Estimated by a model fitted to DFT

When V_Ti-mediated Ba_Ti diffusion in anatase TiO2 (q = -6) is calculated with surrogate DFT-HSE06, the migration barrier is 2.22 eV.